Machine-learning estimates, not calculations

Formula & Case & Theory & Complex binding energy, Si_O(+6) + H_i(+1) → Si_O–H_i(+7) [eV] \\
\hline
monoclinic HfO2 & complex of Si at an O site and an extra, interstitial H atom & ML-HSE06 & -1.27 \\